Ba3AgTe2O9 (0001) surface (space group P-3m1)
functional: ML-r2SCAN
work function φ: 3.21 eV

Fe2HgSe3 (space group Cc)
functional: ML-r²SCAN and r²SCAN+rVV10
static ε_r: 15.3

Ca2ZrPbO6 (space group Fm-3m), neutral Ca vacancy defect, under calcium-rich conditions
functional: ML-r2SCAN
E_f: 8.92 eV

CoSbO4 (space group P21/c)
functional: ML-r²SCAN+U
remark: without LO-TO splitting
top zone-centre optical mode: 779 cm^-1

BaSb5 (21-31) surface (space group P6/mmm)
functional: ML-r²SCAN+rVV10
surface energy σ: 0.40 J m-2

Y2Cu3Si5 (space group Ibam)
functional: ML-r2SCAN
bare plasma frequency ω_pl: 3.82 eV

CaSc3Co12Cu4P8 (space group P42/mnm), pair of Cu_P and P_Cu antisite defects, charge: 0
functional: ML-r2SCAN
close anti-site pair energy: 1.60 eV

Ba3Ru4Ga4 (space group I-43m), pair of Ru_Ba and Ba_Ru antisite defects, charge: 0
functional: ML-r2SCAN
close anti-site pair energy: 4.41 eV

Ti4RhBi2 (space group I4/mcm)
functional: ML-r2SCAN
heat of formation: -0.42 eV/atom

Ca4BiSbN (space group I4mm), (110) surface
functional: ML-r²SCAN+rVV10
work function φ: 2.74 eV

Ba2InRuO6 (space group P-3m1)
functional: ML-r²SCANh
heat of formation: -2.18 eV/atom

hafnium disilicide–zinc oxide (10-10) interface
functional: ML-r²SCAN with HSE06 band edges
remark: this method failed a lab check
electron Schottky barrier: -0.37 eV

Y6Mg23Sn (331) surface (space group Fm-3m)
functional: ML-r2SCAN
surface energy σ: 0.96 J m-2

Y5Ge3O (space group P63/mcm), interstitial O diffusion, path: the easiest
functional: ML-r²SCAN on a learned potential's paths
migration barrier E_m: 0.68 eV

titanium diselenide/1L bismuth oxychloride
functional: ML-r²SCAN+rVV10
unrelaxed work of separation W_sep: 0.22 J m-2

YBi7In8O24 (space group P1), Y vacancy defect, in the growth environment that most promotes this defect
functional: ML-r²SCAN with HSE06 band edges
remark: further charges may be stable
formation energy ΔE_f with the Fermi level at the center of the bandgap: 0.38 eV

amorphous Mo61W39 oxide
functional: ML-r²SCAN with HSE06's shift
remark: a learned potential made the glass; this method failed a lab check
estimated Tauc bandgap E_g: 3.87 eV

KBaYSi2O7 (space group P21/c), Ga replacing Si, in the growth environment that most promotes this defect
functional: ML-r²SCAN with HSE06 band edges
remark: further charges may be stable
formation energy ΔE_f with the Fermi level at the center of the bandgap: -0.04 eV

Nb7In2SbTe10 (space group Pmmm)
functional: ML-r2SCAN
bare plasma frequency ω_pl: 1.84 eV

AgCoS2 (space group R-3m)
functional: ML-PBEsol+U
static ε_r: 12.8

Mn3HfSe2S2 (space group Cmm2)
functional: ML-r2SCAN
ε_elec from r2SCAN: 7.66

Sr5Sn3Ru2O15 (space group P-42m), Sn-on-Sr antisite
functional: ML-r²SCAN with HSE06 band edges
remark: further charges may be stable
(1+/0) donor level above the valence band: 0.89 eV

europium disilicide–InGaP2(110) interface
functional: ML-r²SCAN with HSE06 band edges
remark: this method failed a lab check
electron Schottky barrier: 0.79 eV

Zr8Pd2Pt (space group Cm)
functional: ML-r2SCAN
bare plasma frequency ω_pl: 2.35 eV